All results below come from a machine-learned surrogate that estimates what the named method would give; none is a calculation or measurement. Some random noise has been added.

Question: For a chromium–cadmium defect pair ($\mathrm{Cr_{i}}$–$\mathrm{Cd_{Si}}$) in diamond cubic Si, what is the pairing energy (> 0 is attractive) for neutral defects in surrogate HSE06? Answer: about 2.06 eV.
System: a single Bi atom replacing Si at the junction of Hf2Ni and Si(100) (remark: an idealized interface); functional: surrogate r2SCAN; interface segregation energy (referenced to the dopant inside the semiconductor, negative if the best interface site attracts it): about -1.6 eV.
The surrogate HSE06 value of the trap binding energy (last interstitial only, all species neutral, positive if trapped) for diamond-cubic Ge (Fd-3m, No. 227) containing an interstitial Pd atom attached to the vacancy-centred N2V cluster is about 2.99 eV.
Turning to a defect pair of an Au interstitial and Ta substituting for Si in zinc-blende SiGe (alloy with ordered site occupancy), the surrogate HSE06 binding energy (positive if they attract) (between neutral defects) amounts to 3.5 eV.
Method: surrogate HSE06; property: association energy (positive means attraction) for neutral pair from neutral constituents; structure: a nearest-neighbor Ti_Ge–Pt_i pair in diamond-cubic germanium (Fd-3m, No. 227); value: 2.2 eV.
Note on silicon incorporated on the nitrogen sublattice adjacent to molybdenum incorporated on the boron sublattice in c-BN: binding energy for neutral defects (positive = bound) with surrogate HSE06 is 0.6 eV.
Next is the (Cd_Si + B_i) complex in zinc-blende Si0.5Ge0.5 (F-43m, #216, modeled as an ordered alloy), where surrogate HSE06 puts the E_b (neutral pair from neutral constituents, positive = bound) at about 1.3 eV.
Question: For a pair made of Ag at a substitutional site and Zn in an interstitial position in α-Ge, what is the binding energy (positive if they attract) (between neutral defects) in surrogate HSE06? Answer: 1.7 eV.
The predicted binding energy (positive if they attract) (between neutral defects) for the sodium–tantalum complex (Na(i)–Ta(i)) in zinc-blende CdTe (F-43m, No. 216), using surrogate HSE06, is about 1.0 eV.
The surrogate HSE06 result for the binding energy (positive if they attract) (between neutral defects) of a nearest-neighbor C_Te–Sb_Te pair in zincblende CdTe is about 0.1 eV.
The surrogate HSE06 data give the Eb (neutral defects, > 0 is attractive) for Si on Se's site next to interstitial Mo in 2H-WSe2 (P63/mmc) as 2.7 eV.
The surrogate HSE06 value of the pairing energy (energy released on pairing) for neutral pair from neutral constituents for interstitial Fe next to interstitial Ni in alpha-quartz GeO2 (P3121) is 1.1 eV.
The surrogate HSE06 number for the E_b (neutral defects, energy released on pairing) of the Ru_{i}-Ru_{i} complex in zinc-blende Si0.5Ge0.5 (No. 216, an ordered alloy) is 0.8 eV.
